Calculated results with some random noise added

approximate r2SCAN gives Al migration by the interstitial mechanism in GaP in F-43m (zinc-blende, charge +3) a barrier to long-range migration in three dimensions of 0.8 eV.

approximate HSE06 gives interstitial zinc diffusion in hexagonal BN (q=+2) an Em in the (0 0 1) plane of 0.23 eV.

approximate HSE06 gives interstitial iron diffusion in ordered zinc-blende Si0.5Ge0.5 (q=0, unpaired electrons: 2) (remark: The search reached its limit of time before it had tried every likely hop, so a lower path is likelier than usual) a barrier to long-range migration in three dimensions of 0.61 eV.

approximate HSE06 gives interstitial manganese diffusion in magnesium oxide (MgO) (q=+2, unpaired electrons: 5) a barrier to long-range migration in three dimensions of 1.09 eV.

approximate r2SCAN predicts that S migration by the interstitial mechanism in SiO2 in P3221 (α-quartz, charge 0) has a migration barrier height along [0 0 1] of 0.17 eV.

approximate r2SCAN predicts that diffusion of the Ni_Ta-V_Ta complex in rock-salt TaC has a barrier to long-range migration in three dimensions of 3.8 eV.

approximate HSE06 predicts that interstitial arsenic diffusion in tetragonal SrTiO3 (q=+3) (remark: At the highest saddle the closed shell isn't the lowest electronic state) has a barrier to long-range migration in three dimensions of 1.91 eV.

approximate HSE06 gives interstitial argon diffusion in gallium antimonide (GaSb) (q=0) a barrier to long-range migration in three dimensions of 1.19 eV.

approximate r2SCAN predicts that interstitial platinum diffusion in cuprite Cu2O (q=0) (remark: The lowest form's or the saddle's largest moves, in the smaller cell and then in HSE06, add up to over 0.8 Å, so HSE06's value is less sure) has a barrier to long-range migration in three dimensions of 0.44 eV.

approximate r2SCAN gives interstitial helium diffusion in Cu a barrier to long-range migration in three dimensions of 0.02 eV.

approximate r2SCAN predicts that interstitial hydrogen diffusion in bixbyite Sc2O3 (q=+1) has a barrier to long-range migration in three dimensions of 0.61 eV.

approximate r2SCAN predicts that interstitial fluorine diffusion in Al has a barrier to long-range migration in three dimensions of 0.88 eV.

approximate r2SCAN predicts that interstitial ruthenium diffusion in zinc-blende BAs (q=0, unpaired electrons: 2) has a barrier to long-range migration in three dimensions of 1.92 eV.

approximate r2SCAN predicts that Pt migration by the vacancy mechanism in CoSi2 in Fm-3m (fluorite-type, on Co's site, paired with a vacancy of Co) has a barrier to long-range migration in three dimensions of 2.77 eV.

approximate r2SCAN predicts that interstitial platinum diffusion in ordered zinc-blende In0.5Ga0.5As (q=+1, unpaired electrons: 1) (remark: The search reached its limit of time before it had tried every likely hop, so a lower path is likelier than usual) has a barrier to migration along, but not necessarily only along, [1 -1 0] of 0.89 eV.

approximate HSE06 gives La migration by the interstitial mechanism in GaAs in F-43m (zinc-blende, charge +3) a barrier to long-range migration in three dimensions of 1.3 eV.